Machine-learning estimates, not calculations

Compound  Functional  Remark  Work of separation W$_{sep}$ [J m⁻²]
film of Ta$_3$B$_2$(110) on Hf$_2$Si(101)  ML-r2SCAN+rVV10  -  4.65
film of Pd$_7$Se$_4$(010) on TiO$_2$(101) [I4$_1$/amd]  ML-r2SCAN+rVV10  this method failed a lab check: work of separation  0.73
film of PbS(100) on YCuO$_2$(11$\bar{2}$0)  ML-r2SCAN+rVV10  -  1.02
Pm-3m NbRh3(100) on Fd-3m ScNi2(110)  ML-r2SCAN+rVV10  -  4.48
film of WC(10$\bar{1}$0) on Sr(0001)  ML-r2SCAN+rVV10  -  2.59
film of Ta(110) on Au(111)  ML-r2SCAN+rVV10  -  4.12
Pmmn CuTe(001) on F-43m CdTe(100)  ML-r2SCAN+rVV10  this method failed a lab check: work of separation  0.24
zircon-type ThSiO4(100) on top of rhombohedral BaSnF6(11-20)  ML-r2SCAN+rVV10  -  0.7